Estimates, from a fitted model

Columns: ML-estimated volume per atom [Å³ per atom]; ML-estimated Debye temperature θ_D [K]
Cs3Al0.4Ga0.6P2 = 37 140
monoclinic AsF6SV2 (C2/c) = 14.0 310
GdAgP2 (Pnma) = 19.3 310
Si10H11C3 = 14.1 440
monoclinic Cl3CsGe6H4O3Se2 (P21/m) = 21 180
Al2CdPbO5 = 13.8 350
triclinic I10Mo3Se7Te2 (P-1) = 34 130
Ba2LuInTe5 = 35 170
monoclinic CuH4Na2O10Se2 (P21/c) = 10.9 360
Cd2H16N2O14S3Tl3 = 11.6 230
HgS0.8Se0.2 = 25 150
Nd2O = 23 250
Dy6NiSb2 = 26 210
CoF4HLi2O3P = 10.5 450
As4La3Pt3 = 22 230
F9OV4Zn = 11.5 440